These notes report only estimates from a machine-learned model of what the named methods would give, not calculations or measurements. Some random noise has been added.

For the relaxed separation work of Sr2TiO4(001) coated with Sb(0001), with fluorine at a dose of 5.8e14 cm^-2 at the boundary (remark: not checked against measurements), estimated r²SCAN yields 0.5 J m-2.
Result for NiAl(110) deposited over 12.6 fluorine atoms per square nanometre on MgF2(110) (remark: this method failed a lab check: a work of adhesion's change between two substrates), estimated r2SCAN+rVV10 level, relaxed work of separation: 0.3 J m-2.
The estimated r2SCAN+rVV10 result for the film-substrate work of separation (including relaxation, with the impurity remaining on the surface where it is more stable) of the interface between Cu(001) and SnO(001) containing 12.2 nitrogen atoms per square nanometre (remark: this method failed a lab check: a work of adhesion's change between two substrates) is 0.47 J m-2.
Within estimated r²SCAN, the relaxed separation work for an interface holding zirconium at an areal density of 3.6 nm^-2 between Cu(111) and Ta3N5(011) (remark: not checked against measurements) comes to 1.70 J m-2.
For the film-substrate work of separation (including relaxation, with the impurity remaining on the surface where it is more stable) of MoC(10-11) coated with In(101), with 1.1e15 phosphorus atoms per square centimetre at the boundary (remark: this method has passed no lab check, and failed one on pairs that react), estimated r2SCAN+rVV10 yields about 0.6 J m-2.
As for a film of Pt(111) on tetragonal zirconia-type ZrO2(001) with 0.50 ML of silicon at the interface (remark: not checked against measurements), the work of separation with estimated r²SCAN comes out at 0.92 J m-2.
The estimated r2SCAN+rVV10 number for the film-substrate work of separation (including relaxation, with the impurity remaining on the surface where it is more stable) of a film of Ta(110) on tetragonal zirconia-type ZrO2(101) with hydrogen at a dose of 1.2e15 cm^-2 at the interface (remark: this method failed a lab check: a work of adhesion's change between two substrates) is 0.9 J m-2.
At the estimated r2SCAN+rVV10 level, the relaxed adhesion energy (work per area to split the interface, minimized over which surface keeps the impurity) for the Au(111)-on-O-terminated PtCoO2(0001) interface carrying 2.1e14 fluorine atoms per square centimetre (remark: this method has passed no lab check, and failed one on pairs that react) is 0.8 J m-2.
